Crystal	Symmetry	Method	Energy of formation [eV/atom]
Zn₂FePdBa₄	No. 187	ML-r2SCAN+rVV10	-0.14